Values estimated by a neural network for materials that may not exist (not simulated directly):

Diffusion of interstitial O in potassium uranium oxide (K2UO4) (I4/mmm, tetragonal) (path: the easiest) was studied in ML-HSE06 on a learned potential's paths, where its migration barrier equals 1.43 eV.
Diffusion of interstitial Bi in intermetallic K4ZnBi2 (R-3m, rhombohedral) (path: the easiest) was studied in ML-r2SCAN on a learned potential's paths, where its migration barrier equals 0.39 eV.
Ca vacancy (Va_Ca) diffusion in calcium phosphide (Ca5P8) (C2/m, monoclinic) (ion charge: 2, path: the easiest) was studied in ML-HSE06 on a learned potential's paths, where its migration barrier equals 1.43 eV.
Within ML-HSE06 on a learned potential's paths, diffusion of interstitial Cl in Nd5O10Se2Cl3 (C2/m, monoclinic) (ion charge: -1, path: the easiest) is found to have a migration barrier of 0.63 eV.
Zr vacancy (Va_Zr) diffusion in zinc zirconium oxide (ZnZrO3) (P6_3mc, hexagonal) (ion charge: 2, path: the easiest) was studied in ML-HSE06 on a learned potential's paths, where its migration barrier equals 2.31 eV.
O vacancy (Va_O) diffusion in hafnium oxide (HfO2) (P4_2/mnm, tetragonal) (path: the easiest) was studied in ML-r2SCAN on a learned potential's paths, where its migration barrier equals 1.20 eV.
Within ML-r2SCAN on a learned potential's paths, La vacancy (Va_La) diffusion in lanthanum vanadium oxide (LaVO4) (I4_1/a, tetragonal) (ion charge: 3, path: the easiest) is found to have a migration barrier of 2.54 eV.
Mg migration by the interstitial mechanism in MgSiO3 (C2/c) (charge: 2, path: the easiest) was studied in ML-HSE06 on a learned potential's paths, where its migration barrier equals 1.09 eV.
Diffusion of interstitial O in sodium iron oxide (Na8Fe2O7) (P2_1/c, monoclinic) (ion charge: -2, path: the easiest) was studied in ML-r2SCAN+U on a learned potential's paths, where its migration barrier equals 1.02 eV.
Within ML-r2SCAN on a learned potential's paths, Co vacancy (Va_Co) diffusion in intermetallic Mn4Co3 (R-3, rhombohedral) (path: the easiest) is found to have a migration barrier of 1.68 eV.
In migration by the vacancy mechanism in In3AsSe6 (Cm) (charge: 1, path: the easiest) was studied in ML-r2SCAN on a learned potential's paths, where its migration barrier equals 0.83 eV.
O vacancy (Va_O) diffusion in strontium oxide (SrO) (Fm-3m, cubic) (ion charge: -2, path: the easiest) was studied in ML-r2SCAN on a learned potential's paths, where its migration barrier equals 1.65 eV.
Diffusion of interstitial O in Pt2Ga3TiBa3O3 (P4/nmm, tetragonal) (path: the easiest) was studied in ML-r2SCAN on a learned potential's paths, where its migration barrier equals 0.86 eV.
Within ML-r2SCAN on a learned potential's paths, Cu vacancy (Va_Cu) diffusion in copper mercury oxide (CuHgO2) (R-3m, rhombohedral) (ion charge: 1, path: the easiest) is found to have a migration barrier of 1.22 eV.
Within ML-r2SCAN on a learned potential's paths, diffusion of interstitial Ge in zirconium iron germanide (Zr3Fe2Ge3) (Cmcm, orthorhombic) (path: the easiest) is found to have a migration barrier of 1.29 eV.
Within ML-r2SCAN+rVV10 on a learned potential's paths, Te migration by the interstitial mechanism in Be7HgPo4Te4 (C2) (path: the easiest) is found to have a migration barrier of 0.28 eV.
Ge vacancy (Va_Ge) diffusion in zinc germanide (Zn15Ge) (P-6m2, hexagonal) (path: the easiest) was studied in ML-r2SCAN on a learned potential's paths, where its migration barrier equals 0.93 eV.
F migration by the vacancy mechanism in CaBiF6 (R-3) (charge: -1, path: the easiest) was studied in ML-HSE06 on a learned potential's paths, where its migration barrier equals 0.39 eV.
Diffusion of interstitial Se in beryllium magnesium selenide (BeMg4Se5) (R3m, rhombohedral) (path: the easiest) was studied in ML-r2SCAN on a learned potential's paths, where its migration barrier equals 0.40 eV.
P vacancy (Va_P) diffusion in holmium phosphide (HoP5) (P2_1/m, monoclinic) (ion charge: 2, path: the easiest) was studied in ML-r2SCAN on a learned potential's paths, where its migration barrier equals 0.82 eV.
Within ML-r2SCAN on a learned potential's paths, Li vacancy (Va_Li) diffusion in LiBe2BO3F2 (C2, monoclinic) (ion charge: 1, path: the easiest) is found to have a migration barrier of 0.74 eV.
Ti migration by the vacancy mechanism in Ti3C (P3m1) (path: the easiest) was studied in ML-r2SCAN on a learned potential's paths, where its migration barrier equals 1.30 eV.
Within ML-r2SCAN on a learned potential's paths, diffusion of interstitial Ir in intermetallic InIr (Pnnm, orthorhombic) (path: the easiest) is found to have a migration barrier of 1.20 eV.
N migration by the interstitial mechanism in NaMo3N4 (R3m) (path: the easiest) was studied in ML-r2SCAN on a learned potential's paths, where its migration barrier equals 1.40 eV.
Within ML-r2SCAN+rVV10 on a learned potential's paths, Ba migration by the vacancy mechanism in Ba2ZrS4 (I4/mmm) (charge: 2, path: the easiest) is found to have a migration barrier of 0.92 eV.
Mg vacancy (Va_Mg) diffusion in intermetallic MgIrFe2 (P2_1/c, monoclinic) (path: the easiest) was studied in ML-HSE06 on a learned potential's paths, where its migration barrier equals 0.92 eV.
Within ML-r2SCAN on a learned potential's paths, Y vacancy (Va_Y) diffusion in intermetallic Y5Re3 (I4/mcm, tetragonal) (path: the easiest) is found to have a migration barrier of 0.59 eV.
Diffusion of interstitial Ir in iron iridium silicide (Fe2Ir3Si) (Fd-3m, cubic) (path: the easiest) was studied in ML-r2SCAN on a learned potential's paths, where its migration barrier equals 0.81 eV.
Within ML-r2SCAN on a learned potential's paths, diffusion of interstitial Ir in intermetallic Ti6NbIr5 (Immm, orthorhombic) (path: the easiest) is found to have a migration barrier of 0.73 eV.
Diffusion of interstitial Co in cobalt hafnium antimonide (Co2HfSb) (P6_3/mmc, hexagonal) (path: the easiest) was studied in ML-r2SCAN on a learned potential's paths, where its migration barrier equals 1.21 eV.
Within ML-HSE06 on a learned potential's paths, Ru vacancy (Va_Ru) diffusion in strontium manganese ruthenium fluoride (Sr7MnRu8F48) (P1, triclinic) (ion charge: 1, path: the easiest) is found to have a migration barrier of 1.95 eV.
Within ML-r2SCAN on a learned potential's paths, O migration by the vacancy mechanism in Ba5Nb4O15 (P-3m1) (charge: -2, path: the easiest) is found to have a migration barrier of 1.07 eV.